Surrogate-model predictions

When I4/m Hf5Te4(110) on top of P-62m Pd2Ge(11-21) is calculated with estimated r2SCAN+rVV10, the work of separation is 1.81 J/m².

When Fm-3m ErSb(100) on top of Pm-3m TbMg(100) is calculated with estimated r2SCAN+rVV10, the work of separation is 1.87 J/m².

We ran estimated r2SCAN+rVV10 on Fm-3m RbCl(100) on I41/a CaWO4(001) and found that its work of separation is 0.31 J/m².

When Pnma Ru4Si3(001) on top of Fm-3m BaTe(100) is calculated with estimated r2SCAN+rVV10 (remark: this method failed a lab check: work of separation), the work of separation is 1.29 J/m².

We ran estimated r2SCAN+rVV10 on Nb(110) on a TaN-terminated Ta2N(10−11) substrate (remark: this method has passed no lab check, and failed one on pairs that react) and found that its work of separation is 3.52 J/m².

We ran estimated r2SCAN+rVV10 on Fm-3m ThN(100) on top of Fm-3m Rb2SnCl6(111) (remark: this method failed a lab check: work of separation) and found that its work of separation is 2.03 J/m².

When P63/mmc Co(0001) on top of F-43m YNiSb(100) is calculated with estimated r2SCAN+rVV10 (remark: this method failed a lab check: work of separation), the work of separation is 2.28 J/m².

When Pm-3m ScPt(110) on top of Pnma BeAl2O4(100) is calculated with estimated r2SCAN+rVV10 (remark: this method failed a lab check: work of separation), the work of separation is 2.71 J/m².

When Pnnm CrB4(100) on top of I-42d AgGaSe2(110) is calculated with estimated r2SCAN+rVV10 (remark: this method failed a lab check: work of separation), the work of separation is 2.62 J/m².

We ran estimated r2SCAN+rVV10 on R-3m LaCuO2(01-12) on P42/mnm ZnF2(110) and found that its work of separation is 0.86 J/m².

When I-4 Zr3Te(100) on P6/mmm TaB2(10-11) is calculated with estimated r2SCAN+rVV10, the work of separation is 2.63 J/m².

When C2/m Ni3Sn4(001) on P63/mmc Ti(10-10) is calculated with estimated r2SCAN+rVV10, the work of separation is 3.59 J/m².